Compound, Space group, Theory, Effective hole mass [m_0]
Zn3TiSn2N6, "Pmc21, orthorhombic", ML-r²SCAN, 1.46
C8H12N6O6, "P21/c, monoclinic", ML-r²SCAN, 9.5